These calculated values have been blurred a little, so none is exact

crystal	space group	system	method	remark	result
hexagonal La2O3	-	nearest-neighbor pair of strontium replacing a lanthanum atom and silicon in place of one lanthanum atom	approximate HSE06	-	Fermi-level-dependent binding energy at the conduction band's bottom 0.41 eV
polar orthorhombic HfO2	-	Al on the Hf sublattice with Ti at a site normally held by Hf as its nearest neighbour	approximate HSE06	-	binding energy (positive if they attract) (Al_Hf(-1) + Ti_Hf(-1) → Al_Hf–Ti_Hf(-2)) 0.28 eV
4H-SiC	-	Ge substituting for Si paired with Si replacing a C atom	approximate HSE06	Ge_Si–Si_C(0) can rearrange into a lower defect	binding energy at E_F = the conduction band's bottom 0.16 eV
wurtzite ZnO	P63mc	In on the Zn site next to an O vacancy	approximate HSE06	-	pair binding energy for a Fermi level at the valence band's top -1.24 eV